Wherever a method is named below, the value is a machine-learned estimate of what it would give, not a calculation or measurement. Some random noise has been added.

The bulk-to-interface segregation energy that surrogate r2SCAN assigns to Co at an interstitial site located at the Si(111)/BaGe boundary (remark: an idealized interface) is -0.9 eV.
Evaluating the stepwise interstitial binding energy for an interstitial Ru atom held at a vacancy decorated with one Bi on adjacent substitutional sites in germanium (remark: all defects neutral) with surrogate HSE06 gives about 3.1 eV.
Note that the surrogate r2SCAN interface segregation energy for As on a host lattice site at the boundary between SiGe(110) and a film of ScSi (remark: an idealized interface) is -1.48 eV.
With surrogate HSE06, the pair binding energy for Mn on the Ge sublattice adjacent to Zr substituting for Ge in SiGe (remark: all defects neutral) is about 1.06 eV.
The surrogate HSE06 neutral-pair binding energy for the S_As substitutional defect and a vacant As site on neighbouring sites in BAs is 0.8 eV.
Based on surrogate HSE06, the binding energy (cost of moving the two defects far apart, all species neutral) for Cl at a site normally held by Ge in the first coordination shell of interstitial Zn in germanium is estimated at 3.1 eV.
Going by surrogate HSE06, the defect-pair binding energy (all species neutral, positive for attraction) for Se substituting for Si paired with the Sb-on-Si substitution at nearest-neighbour distance in silicon should be 0.1 eV.
The surrogate r2SCAN functional places the solute segregation energy (energy with the dopant at its preferred interface site less that with it in the semiconductor) for an extra N atom between lattice sites at the interface of Ge(001) with an overlayer of Lu3Si5 (remark: an idealized interface) at -2.81 eV.
Surrogate r2SCAN+rVV10 | the Pt3Sn(111)/rutile-type MgF2(101) junction incorporating H at an areal density of 13.8 nm^-2 (remark: this method failed a lab check: a work of adhesion's change between two substrates) | work of separation after relaxation | about 0.4 J/m²
For the nearest-neighbour pair of S substituting for N and C at a site normally held by B in cubic BN (remark: all defects neutral), the surrogate HSE06 binding energy is 2.7 eV.
If you need the complex binding energy (sum of the two neutral formation energies minus that of the neutral pair) for As occupying one Al site and Zn on the Al sublattice side by side in Al2O3 (C2/m), surrogate HSE06 gives about 5.8 eV.
In the surrogate r2SCAN description of the CoSi2/Ge(110) interface with the Al-on-Ge substitution (remark: an idealized interface), the dopant segregation energy (best interface site relative to the semiconductor interior, negative if the interface is preferred) is -1.0 eV.
The interface segregation energy (lowest-energy interface site minus semiconductor bulk site) obtained with surrogate r2SCAN for Zn on a host lattice site at the junction of Lu and Si(111) (remark: an idealized interface) is -2.4 eV.
With surrogate HSE06, the association energy (energy released on pairing, with all species neutral) for an empty O lattice site in SiO2 (P3221) after capturing an interstitial Zn atom is 2.80 eV.
We consider RuAl(110) in contact with Hf-ended orthorhombic perovskite-type SrHfO3(101) across an interface containing 8.3 S atoms per square nanometre (remark: not checked against measurements), for which the surrogate r2SCAN relaxed interfacial work of separation is 0.5 J/m².
Our surrogate HSE06 estimate of the defect-pair binding energy (all species neutral, positive for attraction) for a defect pair in zinc-blende ZnSe with one Li atom in an interstitial position next to a single Be atom replacing Zn is about 0.9 eV.
